Estimated by a model fitted to DFT

compound; symmetry; case; functional; result
cubic diamond (carbon); -; magnesium–antimony complex (Mg_{C}–Sb_{C}); surrogate HSE06; binding energy (positive if bound) for Mg_{C}^0 + Sb_{C}^+ ⇌ (Mg_{C}–Sb_{C})^+ 4.33 eV
rhombohedral lanthanum aluminate; -; manganese–nitrogen complex (Mn_{Al}–N_{O}); ML-estimated HSE06; binding energy (positive if bound) for Mn_{Al}^0 + N_{O}^3+ ⇌ (Mn_{Al}–N_{O})^3+ 0.88 eV
diamond cubic silicon; Fd-3m, no. 227; chlorine–potassium complex (Cl_{i}–K_{i}); surrogate HSE06; binding energy (positive if bound) for neutral pair from neutral constituents 0.57 eV
zinc-blende SiGe; F-43m, no. 216; oxygen–oxygen complex (O_{Si}–O_{i}), long-range-ordered alloy; ML-HSE06; binding energy (positive if bound) for O_{Si}^2- + O_{i}^0 ⇌ (O_{Si}–O_{i})^2- 1.06 eV
IGZO; P2/m, no. 10; phosphorus–sodium complex (P_{Ga}–Na_{i}), long-range-ordered alloy; surrogate HSE06; binding energy (positive if bound) for EF at the VBM -0.56 eV
monoclinic HfO2; P21/c; B on Hf's site next to Nb on Hf's site; estimated HSE06; binding energy (positive if bound) for Fermi level at the host's own trapped hole's level 0 eV
monoclinic gallium oxide; -; lanthanum–nitrogen complex (La_{Ga}–N_{O}); ML-estimated HSE06; binding energy (positive if bound) for La_{Ga}^0 + N_{O}^- ⇌ (La_{Ga}–N_{O})^- -0.33 eV
HfZrO4; Pc; As on O's site next to Y on Zr's site, an ordered alloy; ML-predicted HSE06; binding energy (positive if bound) for As_{O}^+ + Y_{Zr}^- ⇌ (As_{O}–Y_{Zr})^0 0.34 eV
B1 magnesium oxide; -; carbon–fluorine complex (C_{O}–F_{O}); estimated HSE06; binding energy (positive if bound) for C_{O}^+ + F_{O}^+ ⇌ (C_{O}–F_{O})^2+ -0.2 eV
α-germanium; -; carbon–platinum complex (C_{Ge}–Pt_{Ge}); surrogate HSE06; binding energy (positive if bound) for C_{Ge}^0 + Pt_{Ge}^- ⇌ (C_{Ge}–Pt_{Ge})^- 0.38 eV
sapphire (alumina); -; nitrogen–tin complex (N_{O}–Sn_{Al}); ML-estimated HSE06; binding energy (positive if bound) for N_{O}^- + Sn_{Al}^- ⇌ (N_{O}–Sn_{Al})^2- -0.38 eV
hexagonal lanthanum oxide; P-3m1, no. 164; carbon–tungsten complex (C_{La}–W_{La}); ML-estimated HSE06; binding energy (positive if bound) for C_{La}^5- + W_{La}^0 ⇌ (C_{La}–W_{La})^5- 1.54 eV